Surrogate-model predictions

ML-predicted HSE06 predicts that the first-neighbour pair formed by one H atom in an interstitial position and In substituting for Si in hafnon, HfSiO4 has a binding energy when E_F lies at the conduction band's bottom of 0.04 eV. estimated HSE06 gives the Ba_Y substitutional defect in the first coordination shell of Ta at a site normally held by Y in cubic Y2O3 (remark: shallow levels aren't counted) a E(0/-1) − E_VBM of 5.1 eV.